Estimates, from a fitted model

For each compound: ML-estimated thermal conductivity [W/(cm K)]; ML-estimated melting point [kelvins]; ML-estimated hardness [gigapascals]; ML-estimated characteristic Debye temperature [kelvin]; ML-estimated enthalpy of formation [eV/atom]
DyAsS, 0.0316 1927 3.4 325 -1.7
Y2Se2O, 0.0249 1870 4.3 290 -2.8
SrHo2Ta2O9, 0.0122 2207 9 417 -3.5
Ge2SeO5, 0.0376 1052 5.4 367 -1.5
SrGa2SiS6, 0.0096 1287 5.0 298 -1.3
CuCr0.9Sn1.1S4, 0.0126 1189 3.4 302 -0.64
CrCuAs2, 0.064 1129 3.9 294 -0.20
Sc0.94Al0.06BO3, 0.172 1838 9 725 -3.3
Lu5AgS8 [I-43d], 0.0193 1909 3.8 245 -2.0
ZnAg2PdO4 [I222], 0.0246 1170 3.9 255 -0.66
Ba2Mg2N3, 0.0190 1317 4.6 307 -0.75
Sc2Se3, 0.0288 1813 3.5 297 -1.9
NdNiW, 0.089 1449 5.0 199 -0.08
BaFeSbTe2O7, 0.0135 1184 4.2 282 -1.7
CoSbP, 0.111 1344 10 471 -0.33
CoCeSb, 0.0228 1560 4.9 252 -0.80
LaSi0.91Pt1.09, 0.058 1911 5.2 227 -1.2
Cs7Ag5I12, 0.00267 691 0.39 96.6 -1.2
AuSi2, 0.162 1078 6.9 321 -0.03
PdS4Cl2O6, 0.0278 450 2.1 208 -0.9
MgGeS3 [R3c], 0.0208 1064 3.4 368 -0.9
Cd2SnS4, 0.0144 1187 2.0 225 -0.66
PbS2, 0.0146 1021 1.6 206 -0.36
Cd0.7Pt0.3I2, 0.0069 744 0.79 123 -0.53